Machine-learning estimates, not calculations

## monoclinic HfO2, interstitial lithium beside oxygen on the hafnium site
surrogate HSE06 results
remark: shallow levels aren't counted
+3/+2 thermodynamic level (from VBM): 0.71 eV

## hexagonal GaN, one W atom in place of a host Ga atom paired with P substituting for Ga at nearest-neighbour distance
surrogate HSE06 results
reaction energy gain for P_Ga(+2) + W_Ga(+3) → P_Ga–W_Ga(+5): -2.36 eV

## alpha-Al2O3 in R-3c, Zn_Al-Fe_i complex
ML-HSE06 results
complex binding energy, Zn_Al(-1) + Fe_i(+1) → Zn_Al–Fe_i(0): 0.73 eV

## SiC in P63mc, substitutional Bi on the C sublattice diffusing with a C vacancy carrying total charge -1, 4H
ML-r2SCAN results
diffusion barrier: 4.84 eV

## ZrO2 in P21/c, interstitial W atoms [+4], monoclinic
surrogate r2SCAN results
activation energy for migration: 2.42 eV

## bulk hexagonal BN, Cl_N-F_N complex
ML-estimated HSE06 results
binding energy with pair and constituents neutral: 2.02 eV

## zinc-blende GaAs in F-43m, complex of O on the As site and a Na_i interstitial
ML-estimated HSE06 results
binding energy (positive if they attract) (O_As(-1) + Na_i(+1) → O_As–Na_i(0)): 0.86 eV